Estimated by a model fitted to DFT

formula, theory, remark, result
P63/mmc Cd(10-10) on I41/amd NbBO4(100), estimated r²SCAN+rVV10, this method failed a lab check: work of separation, work of separation per unit area 0.81 J/m2
Na(110)/PdCoO2(01−11), estimated r²SCAN+rVV10, "this method has passed no lab check, and failed one on pairs that react", interface separation energy 1.86 J/m2
RuAl(100) grown on TiSe2(0001), estimated r²SCAN+rVV10, -, work of separation per unit area 2.53 J/m2
Pnma Ir3Si4(100) on R-3m LiPb(10-11), estimated r²SCAN+rVV10, -, work of separation per unit area 1.99 J/m2
MnIr(112) grown on Au(100), estimated r²SCAN+rVV10, -, work of separation per unit area 3.23 J/m2
Fd-3m SrPd2(100) on I4/mmm SrGa4(112), estimated r²SCAN+rVV10, -, work of separation per unit area 2.15 J/m2
Al(111) on Sc-ended ScB2(11−21) (aluminium diboride structure), estimated r²SCAN+rVV10, "this method has passed no lab check, and failed one on pairs that react", interface separation energy 1.97 J/m2
Sb2Te(0001) grown on InTe(111), estimated r²SCAN+rVV10, -, work of separation per unit area 0.75 J/m2
Fm-3m Co(111) on I4/mmm K2UO4(001), estimated r²SCAN+rVV10, this method failed a lab check: work of separation, work of separation per unit area 0.42 J/m2
Ca2SnO4(010) grown on K2PdCl6(111), estimated r²SCAN+rVV10, -, work of separation per unit area 0.83 J/m2
V2AlC(10-10) grown on Na2Te(110), estimated r²SCAN+rVV10, this method failed a lab check: work of separation, work of separation per unit area 0.62 J/m2
BaHI(001) grown on PbTe(110), estimated r²SCAN+rVV10, -, work of separation per unit area 0.23 J/m2